Estimated by a model fitted to DFT

Within ML-r2SCAN, Ag hopping between interstitial positions in Al2O3 (aluminium oxide) (C2/m, No. 12) (θ-phase, q=+2) is found to have a migration barrier of 0.46 eV. The N–Ni complex (N_O–Ni_i) in m-hafnium dioxide was studied in surrogate HSE06 (remark: shallow levels aren't counted), where its acceptor level (0/-1) above Ev equals 3.62 eV.